Please note that all values here are machine-learned estimates of the indicated method's results, not actual calculations or measurements. Some random noise has been added.

Evaluating the binding energy (drop in energy from two distant neutral defects to one neutral pair) for substitutional Cl on the O site adjacent to an extra Ru atom between lattice sites in CeO2 with ML-HSE06 gives 0.03 eV.
With exchange and correlation described by ML-HSE06, the complex binding energy (sum of the two neutral formation energies minus that of the neutral pair) for a single Fe atom replacing B with an extra Ni atom between lattice sites as its nearest neighbour in BN (F-43m) is about 1.80 eV.
Within the ML-HSE06 approximation, the defect-pair binding energy for Cu at an interstitial site in the first coordination shell of interstitial vanadium in monoclinic ZrO2 (remark: all defects neutral) takes the value -0.16 eV.
We report the ML-HSE06 binding energy for the Mn-on-Ti substitution and the Co interstitial in adjacent positions in the SrTiO3 (I4/mcm) lattice (remark: all defects neutral) as 3.31 eV.
ML-HSE06 puts the pair binding energy (energy of the isolated neutral defects minus that of the neutral pair) for interstitial Li paired with the Br-on-N substitution at nearest-neighbour distance in AlN at -0.3 eV.
The ML-HSE06 number for the binding energy (drop in energy from two distant neutral defects to one neutral pair) of one Hf atom in an interstitial position and the Zr interstitial on neighbouring sites in In0.5Ga0.5As, with In and Ga in alternate (001) planes (the real alloy is mostly random) is 0.47 eV.
At the ML-HSE06 level, the pairwise binding energy for a pair of adjacent defects in β-Ga2O3 comprising substitutional As on the O site and the O vacancy (remark: all defects neutral) is 0.48 eV.
Turning to the nearest-neighbour configuration of Au on the Mo sublattice and a single Zn atom replacing Mo in monolayer MoSe2, the ML-HSE06 neutral binding energy (referenced to the two isolated neutral defects, positive if pairing is favoured) amounts to about 1.5 eV.
ML-HSE06 predicts the association energy (energy released on pairing, with all species neutral) for an extra Hf atom between lattice sites with Mn on the Mg sublattice as its nearest neighbour in MgO (Fm-3m) to be about 4.97 eV.
Q: What is the ML-HSE06 defect-pair binding energy (all species neutral, positive for attraction) for the nearest-neighbour pair of an extra Cl atom between lattice sites and one P atom in place of a host Se atom in WSe2 (P63/mmc)? A: 1.9 eV.
The ML-HSE06 number for the binding energy of interstitial W paired with one Au atom in an interstitial position at nearest-neighbour distance in diamond (remark: all defects neutral) is about 3.2 eV.
This section concerns Cl at a site normally held by O adjacent to the Cl_i defect in TiO2 (I41/amd), whose association energy (energy released on pairing, with all species neutral) in ML-HSE06 is 3.00 eV.
The association energy (energy released on pairing, with all species neutral) for the first-neighbour pair formed by Hf substituting for Si and Au at a site normally held by Si in Si3N4 (P63/m), according to ML-HSE06, is 0.46 eV.
The defect-pair binding energy (all species neutral, positive for attraction) for a single Bi atom replacing W and Ta at a site normally held by W side by side in monolayer WS2, according to ML-HSE06, is 0.8 eV.
Result for Fe substituting for Zn adjacent to interstitial C in zinc-blende ZnS, ML-HSE06 level, pair binding strength (energy by which the neutral pair lies below its separate neutral constituents): 4.4 eV.
Q: What is the ML-HSE06 neutral complex binding energy for the 1NN complex of an interstitial Ag atom with a single W atom replacing Cd in CdTe? A: about 0.2 eV.
We consider an interstitial W atom immediately neighbouring an interstitial Cr atom in polar orthorhombic HfO2, for which the ML-HSE06 binding energy (energy released when two neutral defects form a neutral pair) is 0.95 eV.
The pair binding energy (energy of the isolated neutral defects minus that of the neutral pair) that ML-HSE06 assigns to the Y-on-Ce substitution with B occupying one Ce site as its nearest neighbour in fluorite CeO2 is 0.8 eV.
